RT ML-estimated bulk modulus of Mn3Ga4TeO12: 155 GPa